ML estimates.

1. ordered In0.75Al0.25P in #215: ML-DFT-r2SCAN ω_max 416 cm^-1
2. Ce3Ti2 in #63: ML-DFT-r2SCAN ω_max 192 cm^-1
3. Fe5Al5Li3Si9 in #73: ML-DFT-r2SCAN ω_max 503 cm^-1
4. MgCsH3 in #194: ML-DFT-r2SCAN ω_max 1242 cm^-1
5. Hf2La2SrS2O6 in #87: ML-DFT-r2SCAN ω_max 771 cm^-1
6. Fe2ZnF6 in #136: ML-r2SCAN+U ω_max 524 cm^-1
7. Cr8Co3CaO16 in #115: ML-r2SCAN+U ω_max 697 cm^-1
8. Cr2MgS4 in Cm: ML-DFT-r2SCAN ω_max 408 cm^-1
9. Li5Tb4Ge4O16F in I-4: ML-DFT-r2SCAN ω_max 845 cm^-1
10. AuRbTe in #63: ML-r2SCAN+rVV10 ω_max 198 cm^-1
11. Si2Ge2Se5O2 in #130: ML-r2SCAN+rVV10 ω_max 943 cm^-1
12. TaLuO4 in #15: ML-DFT-r2SCAN ω_max 837 cm^-1